# ML estimates for real and hypothetical materials (not simulated directly)

According to ML-r2SCAN+rVV10 with HSE06 band edges, P2/c ScNbO4(110) on F-43m ZnS(100), fit 2 has a valence-band offset (ScNbO<sub>4</sub> minus ZnS) of -2.5 eV. According to ML-r2SCAN+rVV10 with HSE06 band edges, R-3m LaCuO2(11-20) on P3221 SiO2(01-11), fit 2 has a valence-band offset (LaCuO<sub>2</sub> minus SiO<sub>2</sub>) of 3.1 eV. At the ML-r2SCAN+rVV10 with HSE06 band edges level, Ima2 Sr2In2O5(100) on P-3m1 SrMg2N2(0001) shows a valence-band offset (Sr<sub>2</sub>In<sub>2</sub>O<sub>5</sub> minus SrMg<sub>2</sub>N<sub>2</sub>) of -0.3 eV. At the ML-r2SCAN+rVV10 with HSE06 band edges level, Fm-3m SrF2(111) on C2/c BiO2(100) shows a valence-band offset (SrF<sub>2</sub> minus BiO<sub>2</sub>) of -2.8 eV. At the ML-r2SCAN+rVV10 with HSE06 band edges level, SrF<sub>2</sub>(110)/HoNiSb(110), coincidence cell 3 (remark: 4f levels left out) shows a valence-band offset (SrF<sub>2</sub> minus HoNiSb) of -6.9 eV. According to ML-r2SCAN+rVV10 with HSE06 band edges, WSe<sub>2</sub>(0001)/YScO<sub>3</sub>(001) has a valence-band offset (WSe<sub>2</sub> minus YScO<sub>3</sub>) of 1.2 eV. At the ML-r2SCAN+rVV10 with HSE06 band edges level, KF(100)/rhombohedral MoS<sub>2</sub>(0001) shows a valence-band offset (KF minus MoS<sub>2</sub>) of -2.3 eV. At the ML-r2SCAN+rVV10 with HSE06 band edges level, Fm-3m LiF(100) on Pm-3m BaSnO3(100), fit 2 shows a valence-band offset (LiF minus BaSnO<sub>3</sub>) of -2.9 eV.